Estimates for ideal, clean interfaces

[surrogate r²SCAN+rVV10] hexagonal tungsten disulfide (0001) with a cubic thallium bromide (110) overlayer: work of separation = 0.33 J/m²
[surrogate r²SCAN+rVV10] cubic cobalt disilicide (111) with an orthorhombic molybdenum diphosphide (111) overlayer: work of separation = 2.28 J/m²